ML estimates for known or invented materials (not simulated directly):

Q: What does an ML model of a dielectric-dependent hybrid+SOC give for the KTa0.75Sb0.25O3/CaZrO3 interface, (001) orientation, at the in-plane lattice constant of KTaO3 (remark: this method failed a lab check)?
A: The conduction band offset ΔEc (positive if lower in KTa0.75Sb0.25O3) is 2.1 eV.

Task: estimate the ML model of a dielectric-dependent hybrid+SOC result for the KTaO3/SrHfO3 interface, (001) orientation, at the in-plane lattice constant of PbZrO3 (remark: this method failed a lab check).
Answer: conduction band offset ΔEc (positive if lower in KTaO3) 2.4 eV

Task: estimate the ML model of a dielectric-dependent hybrid+SOC result for the LaAl0.25Y0.75O3/YScO3 interface, (001) orientation, at the in-plane lattice constant of LaAl0.5Y0.5O3 (remark: this method failed a lab check).
Answer: conduction band offset ΔEc (positive if lower in LaAl0.25Y0.75O3) -0.1 eV

Task: estimate the ML model of a dielectric-dependent hybrid+SOC result for the SrZr0.75Sn0.25O3/SrZr0.5Sn0.5O3 interface, (001) orientation, at the in-plane lattice constant of BiScO3 (remark: this method failed a lab check).
Answer: conduction band offset ΔEc (positive if lower in SrZr0.75Sn0.25O3) 0.4 eV

Q: What does an ML model of a dielectric-dependent hybrid+SOC give for the KNb0.5Sb0.5O3/BaTiO3 interface, (001) orientation, at the in-plane lattice constant of SrZrO3 (remark: this method failed a lab check)?
A: The conduction band offset ΔEc (positive if lower in KNb0.5Sb0.5O3) is -0.5 eV.

Q: What does an ML model of a dielectric-dependent hybrid+SOC give for the KNbO3/NaTaO3 interface, (001) orientation, at the in-plane lattice constant of SrHfO3 (remark: this method failed a lab check)?
A: The conduction band offset ΔEc (positive if lower in KNbO3) is 0.9 eV.

Task: estimate the ML model of a dielectric-dependent hybrid+SOC result for the LaAlO3/Ba0.5Pb0.5ZrO3 interface, (001) orientation, at the in-plane lattice constant of PbSnO3 (remark: this method failed a lab check).
Answer: conduction band offset ΔEc (positive if lower in LaAlO3) -0.5 eV

Task: estimate the ML model of a dielectric-dependent hybrid+SOC result for the Sr0.5Pb0.5Zr0.25Ti0.75O3/BaZrO3 interface, (001) orientation, at the in-plane lattice constant of SrTiO3 (remark: this method failed a lab check).
Answer: conduction band offset ΔEc (positive if lower in Sr0.5Pb0.5Zr0.25Ti0.75O3) 1.3 eV

Q: What does an ML model of a dielectric-dependent hybrid+SOC give for the PbSnO3/LaAl0.5Y0.5O3 interface, (001) orientation, at the in-plane lattice constant of La0.5Bi0.5In0.5Lu0.5O3 (remark: this method failed a lab check)?
A: The conduction band offset ΔEc (positive if lower in PbSnO3) is 3.0 eV.

Task: estimate the ML model of a dielectric-dependent hybrid+SOC result for K0.5Na0.5SbO3/SrZrO3 on SrTiO3(001) (remark: this method failed a lab check).
Answer: conduction band offset ΔEc (positive if lower in K0.5Na0.5SbO3) 3.9 eV

Task: estimate the ML model of a dielectric-dependent hybrid+SOC result for the SrHfO3/CaHfO3 interface, (001) orientation, at the in-plane lattice constant of BiGa0.75In0.25O3 (remark: this method failed a lab check).
Answer: conduction band offset ΔEc (positive if lower in SrHfO3) 0.4 eV

Task: estimate the ML model of a dielectric-dependent hybrid+SOC result for the β-Al0.75In0.25GaO3/β-Al0.5In0.25Ga1.25O3 interface, (010) orientation, at the in-plane lattice constant of β-AlIn0.25Ga0.75O3 (remark: this method failed a lab check).
Answer: conduction band offset ΔEc (positive if lower in β-Al0.75In0.25GaO3) -0.3 eV